Values estimated by a neural network for real and hypothetical materials (not simulated directly)

amorphous ZrO₂–La₂O₃–Y₂O₃ (67.5 mol% ZrO₂, 17.2 mol% La₂O₃, 15.2 mol% Y₂O₃)
functional: ML-r2SCAN with HSE06's shift
remark: a learned potential made the glass; this method failed a lab check
estimated Tauc gap: 5.23 eV

amorphous Al45Ti27Zr19La9 oxide
functional: ML-r2SCAN with HSE06's shift
remark: a learned potential made the glass; this method failed a lab check
estimated Tauc gap: 4.44 eV